At the ML-HSE06 hybrid DFT level, a Pt-on-Ca antisite (Pt<sub>Ca</sub>) in La<sub>2</sub>CaPtO<sub>6</sub> in P2<sub>1</sub>/c (remark: further charges may be stable) shows an ε(0/-) − E<sub>v</sub> of 2.90 eV.
At the ML-r2SCAN+rVV10 with HSE06 band edges level, Te vacancy in Al2Te5 in Cc (remark: further charges may be stable) shows an ε(0/-) − E<sub>v</sub> of 1.07 eV.
At the ML-r2SCAN+rVV10 with HSE06 band edges level, S on Mo's site in MoOS in P-3m1 (remark: further charges may be stable) shows an ε(0/-) − E<sub>v</sub> of 0.82 eV.
At the ML-r2SCAN with HSE06 band edges level, W substituting for Ta (W<sub>Ta</sub>) in Li<sub>4</sub>Ta<sub>3</sub>NbO<sub>12</sub> in R3 (remark: further charges may be stable) shows an ε(0/-) − E<sub>v</sub> of 4.37 eV.
According to ML-HSE06 hybrid DFT, In substituting for Si (In<sub>Si</sub>) in SrSi<sub>7</sub>N<sub>10</sub> in Pc (remark: further charges may be stable) has an ε(0/-) − E<sub>v</sub> of 1.09 eV.
At the ML-r2SCAN with HSE06 band edges level, In substituting for Ti (In<sub>Ti</sub>) in CaTiTeO<sub>5</sub> in C2/c (remark: further charges may be stable) shows an ε(0/-) − E<sub>v</sub> of 0.84 eV.
At the ML-r2SCAN+rVV10 with HSE06 band edges level, Cr substituting for vanadium (Cr<sub>V</sub>) in divanadium pentoxide in Pnma (remark: further charges may be stable) shows an ε(0/-) − E<sub>v</sub> of 2.85 eV.
At the ML-HSE06 hybrid DFT level, Bi on O's site in Si5O(PO4)6 in R-3 (remark: further charges may be stable) shows an ε(0/-) − E<sub>v</sub> of 5.02 eV.